Neural-network predictions for possibly hypothetical materials (not first-principles results).

| crystal | space group | functional | result |
|---|---|---|---|
| In₀.₃₇₅Ga₀.₆₂₅As/In₀.₇₅Ga₀.₂₅As₀.₃₇₅P₀.₆₂₅ heterojunction, pseudomorphic on GaSb(001) | - | ML-HSE06 + SOC | estimated band gap of In₀.₃₇₅Ga₀.₆₂₅As 0.238 eV |
| Ca₁₈Ga₈HfPd₂Zr₃ | R3m, No. 160 | ML-r2SCAN | rms electron group velocity at E_F 1.93 ×10⁵ m/s |
| Sc₃SnY₄ | Pmm2, No. 25 | ML-r2SCAN | imaginary part of the interband dielectric function at 1.25 eV 24.4 |
| CuHg₄Li₃Te₈ | P4̄, No. 81 | ML-r2SCAN+rVV10 and r2SCAN | stabilisation energy of the electron polaron 8 meV |